Machine-learning estimates for materials that may not exist:

FeN in Fm-3m, neutral Fe vacancy, Fe-rich by ML-r²SCAN -> unrelaxed defect formation energy 2.52 eV